Machine-learning estimates, not calculations

- Th(100)/BaTiF6(10-10): surrogate r2SCAN+rVV10 (remark: this method failed a lab check: work of separation) work of separation 0.93 J m-2
- Nb3Te(111)/CeO2(111): surrogate r2SCAN+rVV10 (remark: this method failed a lab check: work of separation) work of separation 2.51 J m-2
- NbTe4(111)/tetragonal MoO2(100): surrogate r2SCAN+rVV10 work of separation 0.47 J m-2
- Ru(0001)/ZrTe5(010): surrogate r2SCAN+rVV10 work of separation 1.37 J m-2
- Rh(111)/CaAgAs(10-10): surrogate r2SCAN+rVV10 (remark: this method failed a lab check: work of separation) work of separation 2.89 J m-2
- V(100)/CuNbO3(021): surrogate r2SCAN+rVV10 (remark: this method failed a lab check: work of separation) work of separation 3.01 J m-2
- Pm-3m TiRe(100) on R-3c AlF3(01-12): surrogate r2SCAN+rVV10 (remark: this method failed a lab check: work of separation) work of separation 0.81 J m-2
- Fm-3m Ir(111) on I4/mcm Mo5Si3(110): surrogate r2SCAN+rVV10 work of separation 5.55 J m-2
- ErAs(100)/GaGeTe(0001): surrogate r2SCAN+rVV10 (remark: this method failed a lab check: work of separation) work of separation 0.37 J m-2
- HfSi(210)/NiGe(101): surrogate r2SCAN+rVV10 work of separation 2.85 J m-2
- Cu(110)/BeSe(100): surrogate r2SCAN+rVV10 (remark: this method failed a lab check: work of separation) work of separation 1.55 J m-2
- film of Cd(0001) on TiSi-terminated Ti5Si3(0001) (Mn5Si3 type): surrogate r2SCAN+rVV10 (remark: this method has passed no lab check, and failed one on pairs that react) work of separation 1.78 J m-2
- Pm-3m ScPd3(100) on Fm-3m Rb2Se(111): surrogate r2SCAN+rVV10 (remark: this method failed a lab check: work of separation) work of separation 0.78 J m-2
- K2S(110)/Ca2Al2O5(010): surrogate r2SCAN+rVV10 work of separation 1.16 J m-2
- P63/mmc NiAs(10-10) on P6/mmm YSi2(11-20): surrogate r2SCAN+rVV10 work of separation 1.25 J m-2
- Ti4O5(001)/Ag2BaGeS4(001): surrogate r2SCAN+rVV10 (remark: this method failed a lab check: work of separation) work of separation 1.11 J m-2
- WN(10-10)/K2Te(111): surrogate r2SCAN+rVV10 (remark: this method failed a lab check: work of separation) work of separation 0.38 J m-2
- Cmcm ZrGe2(010) on Fm-3m DyH2(111): surrogate r2SCAN+rVV10 work of separation 2.27 J m-2
- WC(10-10)/cubic HfO2(110): surrogate r2SCAN+rVV10 (remark: this method failed a lab check: work of separation) work of separation 1.55 J m-2
- Im-3m Fe(110) on P21/c Co2Al9(011): surrogate r2SCAN+rVV10 work of separation 3.89 J m-2
- ZrW2(100)/Pd(111): surrogate r2SCAN+rVV10 work of separation 5.6 J m-2
- Bi(01-12)/Ni3Sn4(100): surrogate r2SCAN+rVV10 work of separation 1.69 J m-2
- film of Cu(001) on Zr-terminated CaZrO3(010) (orthorhombic perovskite type): surrogate r2SCAN+rVV10 (remark: this method failed a lab check: a work of adhesion's change between two substrates) work of separation 1.28 J m-2
- CsPbF3(110)/KDyS2(10-14): surrogate r2SCAN+rVV10 work of separation 0.59 J m-2